Estimates for ideal, clean interfaces

estimated r2SCAN+rVV10 predicts that P63/mmc NbSe2(0001) on I4/mmm Bi2O2Se(101) (remark: this method failed a lab check: work of separation) has a work of separation W_sep of 0.46 J/m². estimated r2SCAN+rVV10 predicts that α-Ti3SiC2(0001)/fcc Pt(111) has a work of separation W_sep of 6.13 J/m².